# Estimates from a network trained on simulations for materials that may not exist (not calculations)

Calculations on a vacancy on the carbon sublattice (VC) in C₃₆H₄₄ (space group P1̄) with ML-HSE06 (remark: further charges may be stable) yield a (-1/0) level's depth below the conduction band minimum of 0.9 eV. With ML-HSE06, we obtain for the copper interstitial (Cuᵢ) in TiMgO₃ (space group R3c) (remark: further charges may be stable) a (-1/0) level's depth below the conduction band minimum of 0.7 eV. With ML-HSE06, we obtain for a vacancy on the oxygen sublattice (VO) in CaRa₃C₄O₁₂ (space group R32) (remark: further charges may be stable) a (-1/0) level's depth below the conduction band minimum of 0.7 eV. Calculations on a magnesium atom occupying a hydrogen lattice site (MgH) in gamma-AlO₂H (space group Cmc2₁) with ML-r2SCAN with HSE06 band edges (remark: further charges may be stable) yield a (-1/0) level's depth below the conduction band minimum of 1.9 eV. With ML-DD-RSH-CAM, we obtain for a holmium atom occupying a boron lattice site (HoB) in Al₃BO₆ (space group P1̄) (remark: further charges may be stable; 4f levels left out) a (-1/0) level's depth below the conduction band minimum of 1.3 eV. Calculations on S on In's site in Ag2In2SeS3 (space group C2) with ML-HSE06 (remark: further charges may be stable) yield a (-1/0) level's depth below the conduction band minimum of 0.6 eV. Calculations on a nitrogen atom occupying a selenium lattice site (NSe) in Mg₃Te₂Se (space group Cc) with ML-r2SCAN+rVV10 with HSE06 band edges (remark: further charges may be stable) yield a (-1/0) level's depth below the conduction band minimum of 2.8 eV. With ML-r2SCAN+rVV10 with HSE06 band edges, we obtain for Te on Se's site in Dy2TeSe2 (space group Pnma) (remark: further charges may be stable; 4f levels left out) a (-1/0) level's depth below the conduction band minimum of 0.0 eV.